These calculated values have been blurred a little, so none is exact

- wurtzite zinc monoxide, magnesium diffusing interstitially, doubly positive: approximate r²SCAN migration barrier within the (0 0 1) plane 0.81 eV
- zincblende cadmium(II) telluride, indium–phosphorus complex (In(Cd)–P(Te)): approximate HSE06 association energy (neutral defects, positive means attraction) 1.98 eV
- zincblende boron nitride, palladium diffusing interstitially, doubly positive, unpaired electrons: 2: approximate r²SCAN (remark: If the spin changes on the way, to 0 unpaired electrons, the barrier in r2SCAN could be as low as 2.29 eV; In HSE06 the form with 0 unpaired electrons is 0.10 eV lower, and its own barrier is 2.36 eV) migration barrier for 3D percolation 2.24 eV
- diamond-cubic germanium, carbon–sulfur complex (C(Ge)–S(Ge)): approximate HSE06 association energy (neutral defects, positive means attraction) 0.95 eV
- monoclinic ZrO2 (space group P21/c), Nb on Zr's site next to interstitial H: approximate HSE06 association energy (Nb(Zr)• + H(i)• → (Nb(Zr)-H(i))••, positive means attraction) -0.12 eV
- m-hafnium(IV) oxide, vacancy–vacancy complex (V(O)–V(O)): approximate HSE06 association energy (EF = Ev + Eg/2, positive means attraction) -0.8 eV
- ZB gallium monoarsenide, copper–gallium complex (Cu(Ga)–Ga(As)): approximate HSE06 (remark: Cu_Ga–Ga_As(+2) can rearrange into a lower defect; Cu_Ga–Ga_As can rearrange into a lower defect) trap level Et − Ev (2+/0) 0.96 eV
- InGaZnO4 (indium gallium zinc oxide) (space group P2/m), nitrogen–vacancy complex (N(O)–V(Ga)), ordered alloy phase: approximate HSE06 (remark: the host may rearrange around N_O–v_Ga(0); the host may rearrange around v_Ga(0); v_Ga can rearrange into a lower defect) association energy (neutral defects, positive means attraction) 3.47 eV